Calculated results with some random noise added

At the approximate HSE06 level, a defect pair of Sn incorporated on the Hf sublattice and In incorporated on the Hf sublattice (SnHf–InHf) in monoclinic HfO2 (space group P2_1/c, monoclinic) shows a pairing energy (In_Hf[0] + Sn_Hf[0] -> (In_Hf–Sn_Hf)[0], positive = bound) of 0.01 eV.